# Estimates from a network trained on simulations for possibly hypothetical materials (not calculations)

Task: estimate the ML-r2SCAN meta-GGA result for the PtGe/InGaP2(110) interface.
Answer: γ_int 0.62 J m⁻²

Task: estimate the ML-HSE06 hybrid DFT result for Lu5Cu3O12 (P1).
Answer: predicted E_gap 1.63 eV